* amorphous CoFeB (atomic ratio Co:Fe:B = 42:27:31): ML-r2SCAN (remark: a learned potential made the glass; the modulus is about 15% above a fully relaxed glass's) Young's modulus 206 GPa
* amorphous TiSiTe (atomic ratio Ti:Si:Te = 11:34:55, 2.339 g/cm3): ML-r2SCAN+rVV10 (remark: a learned potential made the glass) Young's modulus 35.3 GPa
* amorphous Si–Ba–Y–B–O (23.9 at.% Si, 5.1 at.% Ba, 5.1 at.% Y, 2.2 at.% B and 63.8 at.% O): ML-r2SCAN+rVV10 (remark: a learned potential made the glass) Young's modulus 61 GPa
* amorphous Si:H (73 at.% Si and 27 at.% H, 2.145 g/cm3): ML-r2SCAN+rVV10 (remark: a learned potential made the glass) Young's modulus 86 GPa
* amorphous Hf–La–O–N (28.8 at.% Hf, 9.1 at.% La, 43.4 at.% O and 18.6 at.% N): ML-r2SCAN+rVV10 (remark: a learned potential made the glass) Young's modulus 130 GPa
* amorphous ZrFeB (atomic ratio Zr:Fe:B = 61:27:12): ML-r2SCAN (remark: a learned potential made the glass; the modulus is about 15% above a fully relaxed glass's) Young's modulus 81 GPa
* amorphous Sc36Al26Hf20Si18 oxynitride with 50% N: ML-r2SCAN+rVV10 (remark: a learned potential made the glass) Young's modulus 158 GPa
* amorphous Ti–B–O (26.1 at.% Ti, 8.7 at.% B and 65.2 at.% O): ML-r2SCAN+rVV10 (remark: a learned potential made the glass) Young's modulus 103 GPa
* amorphous Zr–Ga–Si–O (22.8 at.% Zr, 10.2 at.% Ga, 2.1 at.% Si and 65 at.% O): ML-r2SCAN+rVV10 (remark: a learned potential made the glass) Young's modulus 128 GPa
* amorphous FeTaP (atomic ratio Fe:Ta:P = 65:16:19): ML-r2SCAN (remark: a learned potential made the glass; the modulus is about 15% above a fully relaxed glass's) Young's modulus 156 GPa
* amorphous As27Si8Te65: ML-r2SCAN+rVV10 (remark: a learned potential made the glass) Young's modulus 18.8 GPa
* amorphous TaSiB (atomic ratio Ta:Si:B = 21:9:70): ML-r2SCAN (remark: a learned potential made the glass; the modulus is about 15% above a fully relaxed glass's) Young's modulus 242 GPa
* amorphous La–Al–O–N (22.8 at.% La, 21.1 at.% Al, 36.4 at.% O and 19.6 at.% N): ML-r2SCAN+rVV10 (remark: a learned potential made the glass) Young's modulus 98 GPa
* amorphous Y–Lu–Zr–Ti–O (22.9 at.% Y, 6.5 at.% Lu, 6.1 at.% Zr, 2.7 at.% Ti and 61.8 at.% O): ML-r2SCAN+rVV10 (remark: a learned potential made the glass) Young's modulus 119 GPa
* amorphous TiSiH (atomic ratio Ti:Si:H = 41:42:17, 2.326 g/cm3): ML-r2SCAN+rVV10 (remark: a learned potential made the glass) Young's modulus 142 GPa
* amorphous PdSi (atomic ratio Pd:Si = 17:83, 2.257 g/cm3): ML-r2SCAN+rVV10 (remark: a learned potential made the glass) Young's modulus 107 GPa
* amorphous FeYSi (atomic ratio Fe:Y:Si = 57:34:9): ML-r2SCAN (remark: a learned potential made the glass; the modulus is about 15% above a fully relaxed glass's) Young's modulus 72 GPa
* amorphous Al44Si33Hf23 oxynitride with 50% N: ML-r2SCAN+rVV10 (remark: a learned potential made the glass) Young's modulus 172 GPa
* amorphous Zr3Cu: ML-r2SCAN (remark: a learned potential made the glass; the modulus is about 15% above a fully relaxed glass's) Young's modulus 67 GPa
* amorphous Al77Si22Zn1 oxide: ML-r2SCAN+rVV10 (remark: a learned potential made the glass) Young's modulus 134 GPa
* amorphous Hf43Ni34Al11Si12 oxide: ML-r2SCAN+rVV10 (remark: a learned potential made the glass) Young's modulus 127 GPa
* amorphous W–La–O (15.4 at.% W, 15.4 at.% La and 69.2 at.% O): ML-r2SCAN+rVV10 (remark: a learned potential made the glass) Young's modulus 52.8 GPa
* amorphous Si–Al–Ge–O (17.4 at.% Si, 8.7 at.% Al, 8.7 at.% Ge and 65.2 at.% O): ML-r2SCAN+rVV10 (remark: a learned potential made the glass) Young's modulus 67 GPa
* amorphous W–Zr–Zn–O (20 at.% W, 4.4 at.% Zr, 3.3 at.% Zn and 72.2 at.% O): ML-r2SCAN+rVV10 (remark: a learned potential made the glass) Young's modulus 44.2 GPa
* amorphous GeSeS (atomic ratio Ge:Se:S = 32:35:33): ML-r2SCAN+rVV10 (remark: a learned potential made the glass) Young's modulus 15.1 GPa
* amorphous InGeTe (atomic ratio In:Ge:Te = 31:20:49): ML-r2SCAN+rVV10 (remark: a learned potential made the glass) Young's modulus 30.5 GPa
* amorphous La–Mg–Zr–O–N (37 at.% La, 3.4 at.% Mg, 2.1 at.% Zr, 46 at.% O and 11.5 at.% N): ML-r2SCAN+rVV10 (remark: a learned potential made the glass) Young's modulus 75 GPa
* amorphous La–Si–O (28.1 at.% La, 9.9 at.% Si and 62 at.% O): ML-r2SCAN+rVV10 (remark: a learned potential made the glass) Young's modulus 78 GPa
* amorphous Ni68Hf19Sr13 oxide: ML-r2SCAN+rVV10 (remark: a learned potential made the glass) Young's modulus 97 GPa
* amorphous Te–Bi–Ta–O (24.2 at.% Te, 5.4 at.% Bi, 4 at.% Ta and 66.4 at.% O): ML-r2SCAN+rVV10 (remark: a learned potential made the glass) Young's modulus 48.2 GPa
* amorphous Y–In–Hf–Al–O (16 at.% Y, 15.2 at.% In, 5.1 at.% Hf, 2.7 at.% Al and 61 at.% O): ML-r2SCAN+rVV10 (remark: a learned potential made the glass) Young's modulus 114 GPa
* amorphous AsSbS (atomic ratio As:Sb:S = 12:57:31): ML-r2SCAN+rVV10 (remark: a learned potential made the glass) Young's modulus 27.3 GPa